Al1 Bi1 S3 [No. 161] by ML-DFT (r2SCAN) → electronic permittivity 9
H2 O4 Si1 Sr1 [No. 19] by ML-DFT (r2SCAN) → electronic permittivity 2.7
C₁₄H₁₆ [No. 2] by ML-DFT (r2SCAN) → electronic permittivity 2.8
Br6 Ce1 Cs2 [No. 66] by ML-hybrid DFT (HSE06) → electronic permittivity 3.3
Ba4TcTeS6F4 [P2] by ML-hybrid DFT (HSE06) → electronic permittivity 4.5
Cr1 Fe5 O8 [No. 12] by ML-r²SCAN+U and HSE06 → electronic permittivity 5.3
Cr1 O12 P3 Pb1 Rb1 Yb1 [No. 3] by ML-hybrid DFT (HSE06) → electronic permittivity 3.0
SrIn2Se4 [Cccm] by ML-hybrid DFT (HSE06) → electronic permittivity 5.9
Ga1 N5 Si2 Ti1 [No. 55] by ML-DFT (r2SCAN) → electronic permittivity 6.0
Ba2CaLu2S6 [I4/mmm] by ML-hybrid DFT (HSE06) → electronic permittivity 4.9
As1 In1 Te1 Zn1 [No. 160] by ML-DFT (r2SCAN) → electronic permittivity by r2SCAN 10
M'-TmTaO₄ by ML-hybrid DFT (HSE06) → electronic permittivity 4.1
Ba2MgAsN [P21/m] by ML-r²SCAN and r²SCAN+rVV10 → electronic permittivity 7.7
O8 Sr3 V2 [No. 9] by ML-hybrid DFT (HSE06) → electronic permittivity 3.3
Al2 Mg1 Te4 [No. 198] by ML-hybrid DFT (HSE06) → electronic permittivity 6.4
FeTi2NbO8 [Cmmm] by ML-PBEsol+U, on the structure from r²SCAN+U → electronic permittivity 7.7